Machine-learning estimates, not calculations

ML-r2SCAN+rVV10 gives C2/m TaSb$_2$ (001)/R-3m RbDyS$_2$ (0001) (remark: this method failed a lab check: work of separation) a work of separation of 0.37 J/m². ML-r2SCAN+rVV10 predicts that P-3m1 Ti2O(0001) on Pnma Ir2Si(010) has a work of separation of 5.89 J/m². ML-r2SCAN+rVV10 gives Fm-3m Cu (100)/Fm-3m PbF$_2$ (111) (remark: this method failed a lab check: work of separation) a work of separation of 0.68 J/m². ML-r2SCAN+rVV10 gives P6$_3$/mmc Ti$_3$Al (10-10)/Pnnm FeSe$_2$ (001) (remark: this method failed a lab check: work of separation) a work of separation of 3.88 J/m². ML-r2SCAN+rVV10 gives Cmcm HfGe$_2$ (010)/I4/mcm Zr$_2$Si (101) a work of separation of 3.06 J/m². ML-r2SCAN+rVV10 predicts that P6$_3$/mcm Hf$_5$Si$_3$ (0001)/F-43m GaAs (111)A (remark: this method failed a lab check: work of separation) has a work of separation of 2.98 J/m². ML-r2SCAN+rVV10 predicts that P6$_3$/mmc CuAlO$_2$ (10-10)/Pm-3m SrTiO$_3$ (100) has a work of separation of 0.93 J/m². ML-r2SCAN+rVV10 gives Cmcm LaRh (010)/Fd-3m Ge (100) (remark: this method failed a lab check: work of separation) a work of separation of 3.08 J/m². ML-r2SCAN+rVV10 predicts that Fd-3m YIr2(111) on P-31m PbSb2O6(11-20) (remark: this method failed a lab check: work of separation) has a work of separation of 3.67 J/m². ML-r2SCAN+rVV10 gives P4$_1$32 Nb$_3$Al$_2$C (110)/Pm-3m BaSnO$_3$ (110) (remark: this method failed a lab check: work of separation) a work of separation of 3.06 J/m². ML-r2SCAN+rVV10 gives P4$_2$/mnm MoO$_2$ (101)/C2/m TiO (001) a work of separation of 2.82 J/m². ML-r2SCAN+rVV10 gives Fm-3m Pd (111)/I-42d CuPN$_2$ (110) (remark: this method failed a lab check: work of separation) a work of separation of 2.41 J/m².